Machine-learning estimates, not calculations

surrogate r2SCAN+rVV10 gives P-3m1 SiTe2(0001) on R-3m KSmS2(10-14) (remark: this method failed a lab check: work of separation) a work of separation (WoS) of 0.29 J m⁻². surrogate r2SCAN+rVV10 gives Pm-3m VRh3(111) on P-3m1 CaO2H2(0001) (remark: this method failed a lab check: work of separation) a work of separation (WoS) of 0.75 J m⁻². surrogate r2SCAN+rVV10 predicts that Pa-3 PdAs2(100) on P63/mmc Hf(10-11) has a work of separation (WoS) of 3.57 J m⁻². surrogate r2SCAN+rVV10 predicts that Pm-3m RuAl(100) on Pmmn Cu3Al(021) has a work of separation (WoS) of 4.22 J m⁻².